{"formula": "rhombohedral BiAlO₃(11-20)/rhombohedral AgScO₂(01-12) stack", "xc": "ML-r2SCAN+rVV10", "remark": "this method failed a lab check", "work of separation (WoS) [J/m²]": 1.4}